# Approximate values from a learned model for real and hypothetical materials (not first-principles results)

## MgNb2Co2Mn2Al (#115)
ML-r²SCAN results
formation energy from the elements: -0.1 eV atom⁻¹

## TiAl6In2 (#189)
ML-r²SCAN results
formation energy from the elements: 0.0 eV atom⁻¹

## KPdI2Br8 (#2)
ML-r2SCAN+rVV10 results
formation energy from the elements: -0.4 eV atom⁻¹

## Ba2Mg3ZnSn4 (P-4m2)
ML-r²SCAN results
formation energy from the elements: -0.5 eV atom⁻¹

## La2RuPd (#123)
ML-r²SCAN results
formation energy from the elements: -0.5 eV atom⁻¹

## Y7Ge (#14)
ML-r²SCAN results
formation energy from the elements: -0.2 eV atom⁻¹

## CaHgAl2Br8 (#148)
ML-r2SCAN+rVV10 results
formation energy from the elements: -1.4 eV atom⁻¹

## Zr4SiGe2S (#187)
ML-r²SCAN results
formation energy from the elements: -1.1 eV atom⁻¹

## Hf2Nb2Pd (#139)
ML-r²SCAN results
formation energy from the elements: -0.3 eV atom⁻¹

## Na2CeMgSe4 (#10)
ML-r²SCAN results
formation energy from the elements: -1.6 eV atom⁻¹

## KGaSc2O5 (#46)
ML-r²SCAN results
formation energy from the elements: -3.0 eV atom⁻¹

## Sc2GeH2 (#166)
ML-r2SCAN+rVV10 results
formation energy from the elements: -0.8 eV atom⁻¹